Machine-learning estimates, not calculations

Within ML-estimated HSE06, the (Li(i) + Ti(Si)) complex in 4H-carborundum in No. 186 is found to have a binding energy (> 0 is attractive) for Fermi energy at the valence band edge of 0.48 eV.
Zn on Al's site next to interstitial O in alpha-Al2O3 in R-3c was studied in ML-HSE06, where its binding energy (> 0 is attractive) for (Zn(Al)-O(i))^{•} from Zn(Al)^{×} + O(i)^{•} equals 0.77 eV.
Within ML-estimated HSE06, the (Mg(Zn) + Mg(Zn)) complex in zincite (zinc(II) oxide) is found to have a binding energy (> 0 is attractive) for Fermi energy at the valence band edge of -0.01 eV.
Within ML-HSE06, S on Se's site next to a vacancy of Se in 2H-WSe2 in P63/mmc is found to have a binding energy (> 0 is attractive) for (S(Se)-v(Se))′ from S(Se)^{×} + v(Se)′ of 0.1 eV.
Interstitial Cu next to interstitial Fe in zinc-blende GaAs in F-43m was studied in ML-estimated HSE06, where its binding energy (> 0 is attractive) for neutral defects equals 0.32 eV.
Within estimated HSE06, the (S(O) + O(Ge)) complex in alpha-quartz germanium oxide is found to have a binding energy (> 0 is attractive) for (O(Ge)-S(O))^{•} from O(Ge)^{•} + S(O)^{×} of 2.66 eV.
The (Be(i) + Si(B)) complex in h-boron nitride was studied in ML-predicted HSE06, where its binding energy (> 0 is attractive) for neutral defects equals 1.44 eV.
Within ML-HSE06, Te on O's site next to interstitial vanadium (V, which isn't a vacancy) in α-quartz SiO2 in P3221 is found to have a binding energy (> 0 is attractive) for neutral defects of 1.03 eV.
Within ML-predicted HSE06, the (Hf(i) + Nb(Hf)) complex in monoclinic hafnium dioxide is found to have a binding energy (> 0 is attractive) for (Nb(Hf)-Hf(i))^{•••••} from Nb(Hf)^{•} + Hf(i)^{••••} of -0.58 eV.
Within ML-HSE06, B on C's site next to interstitial Ni in C in Fd-3m is found to have a binding energy (> 0 is attractive) for (B(C)-Ni(i))^{•} from B(C)′ + Ni(i)^{•} + h⁺ of 1.82 eV.
The (O(i) + Ga(Ge)) complex in diamond-cubic germanium was studied in ML-predicted HSE06, where its binding energy (> 0 is attractive) for neutral defects equals 0.12 eV.
The (O(i) + W(Ga)) complex in beta-gallia in No. 12 was studied in ML-estimated HSE06, where its binding energy (> 0 is attractive) for neutral defects equals 2.03 eV.
The (O(i) + N(i)) complex in beta-trisilicon tetranitride in No. 176 was studied in ML-predicted HSE06, where its binding energy (> 0 is attractive) for (N(i)-O(i))′′ from N(i)^{×} + O(i)′′ equals 1.07 eV.
Within surrogate HSE06, the (Co(i) + Y(Al)) complex in wurtzite aluminium nitride in No. 186 is found to have a binding energy (> 0 is attractive) for (Y(Al)-Co(i))^{×} from Y(Al)^{×} + Co(i)^{×} of 0.47 eV.
Cl on Se's site next to W on Zn's site in zinc-blende ZnSe in F-43m was studied in ML-HSE06, where its binding energy (> 0 is attractive) for Fermi energy at mid-gap equals 0.07 eV.
Within surrogate HSE06, the (Mg(Al) + Cu(Al)) complex in rhombohedral lanthanum aluminum oxide is found to have a binding energy (> 0 is attractive) for neutral defects of 0.5 eV.